Machine-learning estimates, not calculations

We ran ML-predicted HSE on the (Ga_Al + Na_Al) complex in corundum (aluminum(III) oxide) and found that its binding energy (positive if they attract) (between neutral defects) is 0.14 eV.